Machine-learning estimates, not calculations

| compound | theory | remark | interfacial work of separation [J/m2] |
|---|---|---|---|
| Ir(111) on a ZnTiO₃(10−14) substrate | estimated r2SCAN+rVV10 | this method failed a lab check: a work of adhesion's change between two substrates | 1.44 |
| ScSb(100) on YbSi₂(10-11) | estimated r2SCAN+rVV10 | - | 1.06 |
| CoGe₂(110) on InAs(110) | estimated r2SCAN+rVV10 | this method failed a lab check: work of separation | 1.48 |
| CoAl(110) on N-ended TaN(0001) (tungsten carbide structure) | estimated r2SCAN+rVV10 | this method has passed no lab check, and failed one on pairs that react | 4.15 |
| Ti₃AlC(111) on FeNi₃(111) | estimated r2SCAN+rVV10 | - | 4.78 |
| Fm-3m LuS(100) on Pcca BiGaO3(001) | estimated r2SCAN+rVV10 | this method failed a lab check: work of separation | 1.42 |
| F-43m CdSe(110) on I4/mmm Ca2ZnN2(001) | estimated r2SCAN+rVV10 | - | 0.63 |
| Cu₃Au(111) on BaMg₂As₂(0001) | estimated r2SCAN+rVV10 | this method failed a lab check: work of separation | 1.34 |